Learned estimates of DFT results for known or invented materials (not calculations).

ML-r2SCAN run on amorphous Si-Al-O-N (cation ratio Si:Al = 55:45, N/(N+O) = 0.11) (remark: a learned potential made the glass) finished: estimated gap with tail states = 3.89 eV
ML-r2SCAN run on Li3NaPu2Se6 [C2/m] finished: mean electron effective mass = 12.9 m_e
ML-r²SCAN+rVV10 with HSE06 band edges run on monoclinic Bi₂In₄S₉ (100) deposited on rhombohedral ZnPtF₆ (011̄2) finished: valence offset (film less substrate) = 2.13 eV
ML-r2SCAN run on tetragonal erbium vanadate (ErVO₄) [I4₁/amd, No. 141] (remark: without LO-TO splitting) finished: highest zone-center phonon frequency = 921 cm-1
ML-r²SCAN+rVV10 run on amorphous Si₀.₇₃₃B₀.₁₆₃N₀.₁₀₅:H (14 at.% H, ρ = 1.971 g/cm³) (remark: a learned potential made the glass) finished: Young's modulus = 85 GPa
ML-r2SCAN run on Cu2ZnSiTe4 [Pmn21], (010) surface, from the bulk band edges finished: ionization energy = 4.58 eV
ML-HSE06 with spin–orbit coupling run on In₀.₅₆₂₅Ga₀.₄₃₇₅As₀.₃₇₅P₀.₆₂₅/CdSe heterostructure, coherently strained to (001)-oriented AlSb (remark: this method failed a lab check) finished: hole barrier from the first layer into the second = 0.78 eV
ML-HSE06 with spin–orbit coupling run on In₀.₄₃₇₅Ga₀.₅₆₂₅As₀.₆₂₅P₀.₃₇₅/Cd₀.₁₂₅Mg₀.₈₇₅S₀.₉₃₇₅Se₀.₀₆₂₅ heterostructure, coherently strained to (001)-oriented GaAs (remark: this method failed a lab check) finished: hole barrier from the first layer into the second = 2.18 eV